Task: estimate the ML-r2SCAN result for Nb3Rh on InAlP2(001).
Answer: energy per unit interface area 0.1 J/m2

Task: estimate the ML-r2SCAN result for CoSi on CdS(10-10).
Answer: energy per unit interface area 1.9 J/m2

Q: What does ML-r2SCAN give for a Mg2La/Si(111) stack, with segregated Be?
A: The energy per unit interface area is -0.1 J/m2.

Q: What does ML-r2SCAN give for an AuAl2/InAlP2(110) stack?
A: The energy per unit interface area is 0.9 J/m2.

Task: estimate the ML-r2SCAN result for a Ni2B/AlGaAs2(110) stack.
Answer: energy per unit interface area 1.2 J/m2

Q: What does ML-r2SCAN give for a VNi2Ga/Ge(111) stack?
A: The energy per unit interface area is 0.4 J/m2.

Task: estimate the ML-r2SCAN result for NbSi2 on Ga2AsP(001).
Answer: energy per unit interface area 1.4 J/m2

Q: What does ML-r2SCAN give for a VNi3/AlSb(110) stack?
A: The energy per unit interface area is 0.6 J/m2.